Estimated by a model fitted to DFT

Within ML-estimated HSE06 hybrid DFT, Li migration by the vacancy mechanism in SiC in F-43m (3C, on Si's site, paired with a vacancy of Si, charge -2) is found to have a migration barrier of 3.91 eV.

Within ML-r2SCAN meta-GGA, diffusion of Si-site Fe via Si vacancies in diamond-cubic silicon (q=0) is found to have a migration barrier of 1.26 eV.